All values below are estimates from a machine-learned model of what the named method would give, not calculations or measurements. Some random noise has been added.

With estimated r2SCAN+rVV10, the relaxed film-substrate work of separation for cobalt aluminide (110) deposited over 12.8 atoms/nm² of Ti on Co-terminated FeSi-structured cobalt monosilicide (111) (remark: this method has passed no lab check, and failed one on pairs that react) is 4.6 J/m^2.
For a system consisting of ruthenium (0001) deposited over an amount of F equivalent to 0.38 ML on Zr-terminated aluminium diboride-structured zirconium diboride (0001) (remark: not checked against measurements), the estimated r2SCAN meta-GGA relaxed adhesion energy (work per area to split the interface, minimized over which surface keeps the impurity) is 1.0 J/m^2.
When a film of tin (100) on B-terminated aluminium diboride-structured zirconium diboride (0001) with F at 8.0 atoms per nm² at the interface (remark: not checked against measurements) is treated with estimated r2SCAN meta-GGA, the interfacial work of separation is about 0.9 J/m^2.
For the relaxed separation work (lower of the values for leaving the impurity on the film or on the substrate) for chromium (110) on Fe2P-structured palladium silicide (11-21) with 1.3e15 H atoms per square centimetre between them (remark: this method has passed no lab check, and failed one on pairs that react), the estimated r2SCAN+rVV10 value is 2.1 J/m^2.
For the relaxed separation energy per unit area of molybdenum (110) on Co2Si-structured dinickel silicide (100) with an amount of Mg equivalent to 0.55 ML between them (remark: this method has passed no lab check, and failed one on pairs that react), estimated r2SCAN+rVV10 yields 3.2 J/m^2.
[estimated r2SCAN meta-GGA] The film-substrate work of separation (including relaxation, with the impurity remaining on the surface where it is more stable) for copper (111) in contact with X1 oxyorthosilicate-structured lanthanum oxyorthosilicate (100) across an interface containing an amount of H equivalent to 0.72 ML (remark: not checked against measurements) is 0.2 J/m^2.
Result for cobalt (0001)/lithiophosphate-structured lithium phosphate (110) with 6.5e14 atoms/cm² of O between film and substrate (remark: not checked against measurements), estimated r2SCAN meta-GGA level, relaxed work of separation: 0.3 J/m^2.
Using estimated r2SCAN+rVV10, we find that the work of separation (relaxed separated slabs minus the joined interface, per unit area, with the impurity on its preferred side) for an interface holding C impurities at 4.2e14 cm⁻² between copper (001) and rock salt-structured vanadium nitride (110) (remark: this method has passed no lab check, and failed one on pairs that react) is about 2.6 J/m^2.
For an overlayer of indium (101) on β-YF3-structured yttrium fluoride (010) with 13.6 atoms of B per square nanometre at the buried interface (remark: this method failed a lab check: a work of adhesion's change between two substrates), the relaxed separation energy per unit area at the estimated r2SCAN+rVV10 level of theory is 0.2 J/m^2.
The estimated r2SCAN meta-GGA number for the impurity-modified work of separation of the silver (001)-on-wurtzite-structured zinc oxide (10-10) interface carrying C at a coverage of 0.58 ML (remark: not checked against measurements) is 0.0 J/m^2.
For titanium aluminide (101) on Hf-terminated orthorhombic perovskite-structured strontium hafnate (101) with 1.2e15 B atoms per square centimetre where the two meet (remark: not checked against measurements), estimated r2SCAN meta-GGA gives the work of separation as 1.2 J/m^2.
Checked the estimated r2SCAN+rVV10 impurity-modified work of separation for gold (111) on rock salt-structured titanium nitride (110) with 5.9 atoms/nm² of Cr where the two meet (remark: this method has passed no lab check, and failed one on pairs that react) and got 3.5 J/m^2.
